rhombohedral Sr6Cd2As2Te5 (No. 166) | ML-HSE06 hybrid DFT | estimated band gap: 1.63 eV
monoclinic K3TaSiTe2Se3 (No. 15) | ML-HSE06+D3 | estimated band gap: 2.17 eV
tetragonal Ag2MgSnS4 (No. 121) | ML-HSE06 hybrid DFT | estimated band gap: 1.75 eV
LiYbYWO6 (P21) | ML-HSE06 hybrid DFT | estimated band gap: 1.37 eV
Ca4YNb3O12 (P3m1) | ML-HSE06 hybrid DFT | estimated band gap: 1.14 eV
Na2Mg4GaSiTe8 (P1) | ML-HSE06 hybrid DFT | estimated band gap: 1.71 eV
Se16Ag15SiSb15Te (Amm2) | ML-HSEsol | estimated band gap: 0.30 eV
monoclinic KPdBr3 (No. 7) | ML-HSE06 hybrid DFT | estimated band gap: 2.47 eV
Th2SiO6 (Ccce) | ML-G0W0 with spin-orbit coupling | estimated band gap: 7.10 eV
orthorhombic Pb2HfO6 (No. 58) | ML-HSE06 hybrid DFT | estimated band gap: 1.83 eV
monoclinic ZnTi2F10 (No. 11) | ML-PBE0 | estimated band gap: 6.98 eV
orthorhombic GaYO3 (No. 62) | ML-HSE06 hybrid DFT | estimated band gap: 5.88 eV
CaV2O6 (P-3) | ML-HSE06 hybrid DFT | estimated band gap: 4.04 eV
rhombohedral Na2MnSnBr6 (No. 146) | ML-HSE06 hybrid DFT | estimated band gap: 3.61 eV
trigonal MnSb10Te7 (No. 164) | ML-HSE06 hybrid DFT | estimated band gap: 0.00 eV
GdO2 (I4/mmm) | an ML model of an optimally tuned hybrid with spin-orbit coupling | estimated band gap: 5.51 eV
monoclinic InBiSeF2 (No. 12) | ML-HSE06 hybrid DFT | estimated band gap: 1.22 eV
rhombohedral Y4SnSe8 (No. 160) | ML-HSE06 with spin-orbit coupling | estimated band gap: 0.72 eV
Os3O8 (Cmmm) | ML-HSE06 hybrid DFT | estimated band gap: 0.00 eV
orthorhombic Li2ScO2F (No. 59) | ML-HSE06 hybrid DFT | estimated band gap: 6.21 eV
monoclinic Ba2ZnBiP (No. 12) | ML-HSE06 hybrid DFT | estimated band gap: 0.61 eV
Sc2CrWO8 (Cmmm) | ML-HSE06 hybrid DFT | estimated band gap: 1.94 eV
monoclinic HfSc2Ga2O8 (No. 11) | ML-HSE06 hybrid DFT | estimated band gap: 5.45 eV
triclinic BaSrTeS4 (No. 2) | ML-G0W0 with spin-orbit coupling | estimated band gap: 2.85 eV
monoclinic Ba2Be2ThO6 (No. 4) | ML-HSE06 hybrid DFT | estimated band gap: 5.70 eV
Li2ZnSnS4 (Pc) | an ML model of an optimally tuned hybrid with spin-orbit coupling | estimated band gap: 4.12 eV
orthorhombic FrGdCdO3 (No. 63) | ML-HSE06 hybrid DFT | estimated band gap: 3.38 eV
rhombohedral ordered Cs0.5Rb1.5SeHI (No. 166) | ML-GW (G₀W₀@r²SCAN) | estimated band gap: 5.52 eV
orthorhombic Ca4MgTeO8 (No. 65) | ML-QSGW | estimated band gap: 7.07 eV
SrCoIO6 (P312) | ML-HSE06 hybrid DFT | estimated band gap: 4.16 eV
orthorhombic Te3Mo2O15 (No. 62) | ML-HSE06 hybrid DFT | estimated band gap: 3.35 eV
monoclinic Cs2SiTe4 (No. 12) | ML-HSE06 hybrid DFT | estimated band gap: 1.92 eV